Machine-learning estimates, not calculations

formula & method & remark & ideal work of separation [J/m2] \\
\hline
orthorhombic Pd3S(001)/cubic lithium bromide (100) & ML-r²SCAN+rVV10 & this method failed a lab check: work of separation & 0.7 \\
orthorhombic scandium(III) sulfide (001)/hexagonal sodium peroxide (10-10) & ML-r²SCAN+rVV10 & - & 1.5 \\
ε-Cu15Si4(100)/face-centered cubic lead(100) & ML-r²SCAN+rVV10 & - & 1.6 \\
cubic thorium mononitride (100)/face-centered cubic palladium(111) & ML-r²SCAN+rVV10 & - & 4 \\
tetragonal MnPd(110)/cubic carbon(100) & ML-r²SCAN+rVV10 & this method failed a lab check: work of separation & 4 \\
C2/c LuNbO4(110) on Pca21 ZrO2(210) & ML-r²SCAN+rVV10 & - & 1.9 \\
rhombohedral perovskite LaCuO3(01-12)/cubic Ba3SnO(100) & ML-r²SCAN+rVV10 & - & 4.3 \\
cubic vanadium nitride (100)/CrB-type tantalum monoboride (010) & ML-r²SCAN+rVV10 & - & 3.5 \\
α-Al(111)/cubic Pd16S7(110) & ML-r²SCAN+rVV10 & - & 3.3 \\
cubic ytterbium(100)/tetragonal copper tungsten sulfide (001) & ML-r²SCAN+rVV10 & this method failed a lab check: work of separation & 1.6 \\
I41/amd Sn(110) on C2/m Ga4GeO8(20-1) & ML-r²SCAN+rVV10 & this method failed a lab check: work of separation & 0.6 \\
I4/mcm CuAl2(110) on Fm-3m Ag(100) & ML-r²SCAN+rVV10 & - & 2.1 \\
tetragonal Zr3Ge(100)/TiAl3-type NbGa3(001) & ML-r²SCAN+rVV10 & - & 3.3 \\
monoclinic tantalum diantimonide (10-1)/tetragonal Ti4O5(101) & ML-r²SCAN+rVV10 & - & 2 \\
tetragonal indium bismuthide (001)/trigonal nickel ditelluride (0001) & ML-r²SCAN+rVV10 & - & 0.4 \\
P4/mmm NbIr(101) on I4/m Nb4N5(100) & ML-r²SCAN+rVV10 & - & 2.7 \\
tungsten(110)/fluorite-type strontium fluoride (111) & ML-r²SCAN+rVV10 & this method failed a lab check: a work of adhesion's change between two substrates & 0.6 \\
orthorhombic iron diphosphide (101)/cubic silicon(100) & ML-r²SCAN+rVV10 & - & 2.4 \\
Fm-3m PtSn2(110) on Cmc21 Ag2GeS3(100) & ML-r²SCAN+rVV10 & this method failed a lab check: work of separation & 0.6 \\
cubic niobium-tin(110)/ferroelectric orthorhombic hafnium oxide (100) & ML-r²SCAN+rVV10 & this method failed a lab check: work of separation & 2.2 \\
scheelite-type calcium tungstate (001)/tetragonal copper tungsten sulfide (001) & ML-r²SCAN+rVV10 & - & 0.4 \\
tetragonal BaNb4O6(001)/orthorhombic copper monotelluride (001) & ML-r²SCAN+rVV10 & - & 0.9 \\
bct indium(101)/cubic titanium nitride (100) & ML-r²SCAN+rVV10 & - & 1 \\
Cmcm TiSi2(001) on Pna21 ZnGeN2(100) & ML-r²SCAN+rVV10 & this method failed a lab check: work of separation & 2 \\
P4/mcc TaTe4(100) on P-3m1 ZrTe2(0001) & ML-r²SCAN+rVV10 & - & 0.3 \\
tetragonal Zr3Ge(100)/tantalum nitride (10-10) [P-62m] & ML-r²SCAN+rVV10 & - & 4.7 \\
cubic Laves phase NdPt2(100)/tetragonal dimolybdenum boride (001) & ML-r²SCAN+rVV10 & - & 4.2 \\
Pm-3m YZn(111) on R-3m SnSb2Te4(0001) & ML-r²SCAN+rVV10 & this method failed a lab check: work of separation & 2.3 \\
tetragonal TiGa3(101)/hexagonal zirconium(10-11) & ML-r²SCAN+rVV10 & - & 3.4 \\
Pm-3m KTaO3(110) on P-43m Cu3TaSe4(110) & ML-r²SCAN+rVV10 & - & 0.9 \\
hexagonal LaZn5(0001)/rhombohedral RbLuSe2(10-14) & ML-r²SCAN+rVV10 & this method failed a lab check: work of separation & 0.9 \\
cubic V3Sb(110)/tetragonal Ga2AsP(100) [zincblende (110)] & ML-r²SCAN+rVV10 & this method failed a lab check: work of separation & 4 \\